Task: estimate the ML-r2SCAN+rVV10 with HSE06 band edges result for an In_i center in chalcopyrite AgInTe2 (at the chemical potential limit most favorable to the defect) (remark: further charges may be stable).
Answer: defect formation energy E^f for a mid-gap Fermi level 1.70 eV

Task: estimate the ML model of the study of a defect (r2SCAN, against HSE06's band edges, with one trapped carrier's self-interaction removed) result for a Se_Br center in SmBi2O4Br (space group P4/mmm, no. 123) (remark: further charges may be stable).
Answer: defect formation energy at mid-gap under the most favorable growth conditions 0.47 eV

Q: What does ML-r2SCAN+rVV10 with HSE06 band edges give for interstitial H in P (space group Cmce) (in the growth that favours it most) (remark: further charges may be stable)?
A: The defect formation energy E^f for a mid-gap Fermi level is 1.69 eV.

Task: estimate the ML-r2SCAN with HSE06 band edges result for a C_O center in CaSiO3 (space group C2/c, no. 15) (at the chemical potential limit most favorable to the defect) (remark: further charges may be stable).
Answer: defect formation energy E^f for a mid-gap Fermi level 3.93 eV

Q: What does ML-r2SCAN+rVV10 with HSE06 band edges give for K on Na's site in KNaTe (space group Pnma) (in the growth that favours it most) (remark: further charges may be stable)?
A: The defect formation energy E^f for a mid-gap Fermi level is 0.24 eV.

Task: estimate the ML-r2SCAN with HSE06 band edges result for a Nd_Zr center in ordered Hf0.75Zr0.25O2 (space group I-42m, no. 121) (at the chemical potential limit most favorable to the defect) (remark: further charges may be stable).
Answer: defect formation energy E^f for a mid-gap Fermi level -0.20 eV

Task: estimate the ML-r2SCAN with HSE06 band edges result for N on Se's site in LaCuSe2 (space group P21/c) (in the growth that favours it most) (remark: further charges may be stable).
Answer: defect formation energy E^f for a mid-gap Fermi level 2.77 eV

Task: estimate the ML-r2SCAN with HSE06 band edges result for a Co_As center in AlAs (space group F-43m, no. 216) (at the chemical potential limit most favorable to the defect) (remark: further charges may be stable).
Answer: defect formation energy E^f for a mid-gap Fermi level 2.58 eV

Q: What does ML-r2SCAN+rVV10 with HSE06 band edges give for a V_S center in Cs2Ce2S5 (space group Cmce, no. 64) (at the chemical potential limit most favorable to the defect) (remark: further charges may be stable)?
A: The defect formation energy E^f for a mid-gap Fermi level is -0.16 eV.

Q: What does an ML model of the study of a defect (r2SCAN, against HSE06's band edges, with one trapped carrier's self-interaction removed) give for Na on Mg's site in Mg2SiO4 (space group Pnma) (remark: further charges may be stable)?
A: The defect formation energy at mid-gap under the most favorable growth conditions is 0.03 eV.

Q: What does ML-r2SCAN with HSE06 band edges give for a N_O center in BaSr2MgSi2O8 (space group P-3m1, no. 164) (at the chemical potential limit most favorable to the defect) (remark: further charges may be stable)?
A: The defect formation energy E^f for a mid-gap Fermi level is 1.25 eV.

Q: What does ML-r2SCAN+rVV10 with HSE06 band edges give for a V_Cu center in chalcopyrite CuAlTe2 (at the chemical potential limit most favorable to the defect) (remark: further charges may be stable)?
A: The defect formation energy E^f for a mid-gap Fermi level is -0.62 eV.

Task: estimate the ML-r2SCAN with HSE06 band edges result for a H_i center in Bi2CdO6 (space group P-31m, no. 162) (at the chemical potential limit most favorable to the defect) (remark: further charges may be stable).
Answer: defect formation energy E^f for a mid-gap Fermi level -0.69 eV

Task: estimate the ML-r2SCAN with HSE06 band edges result for Mg on Gd's site in GdAl3C3 (space group P63/mmc) (in the growth that favours it most) (remark: further charges may be stable).
Answer: defect formation energy E^f for a mid-gap Fermi level 0.63 eV

Q: What does ML-r2SCAN with HSE06 band edges give for S on P's site in RuAsP (space group Pmn21) (in the growth that favours it most) (remark: further charges may be stable)?
A: The defect formation energy E^f for a mid-gap Fermi level is 0.27 eV.

Q: What does an ML model of the study of a defect (r2SCAN, against HSE06's band edges) give for interstitial O in C15H8N2OS (space group P21) (remark: further charges may be stable)?
A: The defect formation energy at mid-gap under the most favorable growth conditions is 1.49 eV.